Estimates only: a machine-learned model predicted what each named method would give, and no value below is a calculation or measurement. Some random noise has been added.

If ML-estimated HSE06 is used for the complex formed by an iron interstitial and an iron interstitial (Fe_i–Fe_i) in zinc-blende Si0.5Ge0.5 (ordered alloy structure), the resulting E_bind (> 0 is attractive) for neutral defects is 1.03 eV.
If you need the binding energy (positive if they attract) (between neutral defects) for Ca on a lattice site neighboring Ti on a lattice site (Ca_Ge–Ti_Ge) in diamond-cubic Ge, ML-estimated HSE06 gives about 2.11 eV.
The ML-estimated r2SCAN number for the best-site segregation energy (interface minus semiconductor interior) of selenium at a site normally held by Ge in the interfacial region of Lu3Si5 (AlB2 type with ordered vacancies)/Ge(110) (remark: an idealized interface) is -2.2 eV.
If ML-estimated r2SCAN is used for the Se_Si substitutional defect at the SiGe(001) face beneath a layer of Ni2Si (Co2Si type) (remark: an idealized interface), the resulting segregation energy (negative when the best interface site is more stable than a site inside the semiconductor) is about -2.07 eV.
Our ML-estimated HSE06 estimate of the binding energy (positive if they attract) (between neutral defects) for the complex formed by a substitutional As impurity at the C site and a substitutional S impurity at the C site in 4H-SiC is 0.5 eV.
Within ML-estimated HSE06, the association energy for neutral defects (> 0 is attractive) for P on F's site next to P on F's site in CaF2 (Fm-3m) comes to 3.9 eV.
The value we adopt for the ML-estimated r2SCAN+rVV10 interfacial work of separation (both surfaces relaxed, impurity retained by the one that binds it more strongly) of the CuAu(101)-on-WSi2(101) interface carrying 7.4e14 oxygen atoms per square centimetre (remark: this method has passed no lab check, and failed one on pairs that react) is about 1.1 J m-2.
The ML-estimated HSE06 value of the total vacancy-dopant binding energy for the dopant-decorated vacancy GeSe3V in diamond cubic Si (Fd-3m, No. 227) (remark: all defects neutral) is 8.3 eV.
In this work, the pairing energy (neutral defects, energy cost of separating the pair) for a C interstitial defect adjacent to N incorporated on the Si sublattice in zinc-blende SiGe (an ordered alloy) at the ML-estimated HSE06 level is about 2.3 eV.
Applied to P on N's site next to S on N's site in wurtzite AlN (P63mc), ML-estimated HSE06 gives the pair binding energy for neutral pair from neutral constituents (positive if bound) as 0.88 eV.
The predicted E_b (positive means attraction) for neutral pair from neutral constituents for Ti in an interstitial position complexed with vanadium in an interstitial position in diamond-cubic Ge, using ML-estimated HSE06, is about 1.5 eV.
Our ML-estimated r2SCAN estimate of the energy of segregation (dopant at the optimal interface site minus dopant in the semiconductor) for selenium at a site normally held by Si at the interface between Mo3Ge and Si(001) (remark: an idealized interface) is -2.3 eV.
What does ML-estimated HSE06 give for the Eb for neutral defects (positive = bound) of a pair made of an O interstitial defect and Ge-site H in zinc-blende SiGe (an ordered alloy)? 2.2 eV.
Within the ML-estimated r2SCAN approximation, the segregation energy (negative when the best interface site is more stable than a site inside the semiconductor) for cobalt at an interstitial site where TiCu meets Si(001) (remark: an idealized interface) takes the value -2.3 eV.
With the ML-estimated r2SCAN functional, the interfacial segregation energy for one zirconium atom in an interstitial position at the interface that Si(111) forms with Hf5Ge3 (Mn5Si3 type) (remark: an idealized interface) works out to -3.32 eV.
ML-estimated r2SCAN predicts the dopant segregation energy (best interface site relative to the semiconductor interior, negative if the interface is preferred) for an interface between W and Ge(111) containing vanadium at an interstitial site (remark: an idealized interface) to be -3.67 eV.
